Values estimated by a neural network for materials that may not exist:

With ML-r2SCAN+rVV10, we obtain for amorphous Mg53Mo47 oxide (remark: a learned potential made the glass) a Young's modulus of 73 GPa.